According to an ML model of the study of adsorption in HSE06 (starting from r2SCAN's structures), the (100) surface of Bi2W2O9 (P-1) has an adsorption energy of OH by HSE06 of 2.29 eV. According to ML-r2SCAN+rVV10 with HSE06 band edges, a substitutional samarium impurity at the bismuth site in Bi₂S₃ (Pnma, No. 62) (remark: further charges may be stable; 4f levels left out) has a transition level above valence band (+1/0) of 0.26 eV. At the ML-r2SCAN with HSE06's shift level, non-crystalline (MgO)₀.₈₂₄(Y₂O₃)₀.₁₇₆ (remark: a learned potential made the glass; this method failed a lab check) shows an estimated Tauc gap of 4.73 eV. According to ML-revTPSS, TaBeCoPt₂ (I-43m, No. 217) has a formation energy of -0.46 eV per atom. According to ML-r²SCAN, a Fe₃Mg gate electrode on a-ZrO₂ (remark: a learned potential made the glass) has a unrelaxed work of separation of 2.20 J/m². According to ML-r²SCAN, the (10-17) surface of SiMn5Al2 (R-3m) has a surface energy of 1.70 J/m². At the ML-r2SCAN+U level, Cr2GaBi3O9 (P2) (remark: without LO-TO splitting) shows a highest zone-center phonon of 712 cm⁻¹. According to ML-HSE06, Cd₃Co₂SiS₈ (P-4, No. 81) has an estimated band gap of 1.91 eV. At the ML-r²SCAN level, Au₂NiIrIn₄ (Amm2, No. 38) shows a plasma frequency of 5.35 eV. At the ML-r²SCAN level, Zr₃Si₂/InP(110) shows an interface energy of 0.03 J/m². At the ML-r²SCAN level, a crystalline Re₃TaN₄ gate electrode on a-HfO₂, with 4.5 interfacial O atoms per nm² (remark: a learned potential made the glass) shows a unrelaxed work of separation of 3.98 J/m². At the ML-r²SCAN level, a crystalline Ti₃Nb gate electrode on a-HfO₂, with 7 interfacial O atoms per nm² (remark: a learned potential made the glass) shows a unrelaxed work of separation of 3.44 J/m². According to ML-r2SCAN+U, AlSe₁₂Fe₇O₄₈ (P1, No. 1) has a bulk modulus of 38.5 GPa. According to ML-r2SCAN+U, with HSE06's ε∞, Fr₂S₂O₇ (P-1, No. 2) has a static dielectric constant of 6.20. According to ML-r2SCAN+rVV10, non-crystalline (TiO₂)₀.₅₄₃(ZnO)₀.₃₉₄(Ta₂O₅)₀.₀₆₄ (remark: a learned potential made the glass) has a formation energy of -2.80 eV/atom. According to ML-r²SCAN, Gd3Al2B4N9 (P63) (temperature: 300) has a mean lattice thermal conductivity with one isotope of each element at 300 K by the Boltzmann equation in r2SCAN of 4.1 W/(m K).